Neural-network predictions for possibly hypothetical materials (not first-principles results).

rhombohedral CaMg<sub>3</sub>Rh<sub>4</sub> in R-3m by ML-DFT-r2SCAN -> elastic constant (C33) 188 GPa
monoclinic Rb<sub>8</sub>Li<sub>4</sub>Zn<sub>9</sub>S<sub>15</sub> in C2/m by ML-DFT-r2SCAN -> elastic constant (C33) 61 GPa